Q: What does ML-r2SCAN meta-GGA give for Ga11Mg3 (space group Immm, orthorhombic)?
A: The ρλ along the worst axis is 14.0 ×10⁻¹⁶ Ω m².

Q: What does ML-r2SCAN meta-GGA give for La2Pd4GeSi3 (space group P-4m2)?
A: The ρλ along the worst axis is 31.8 ×10⁻¹⁶ Ω m².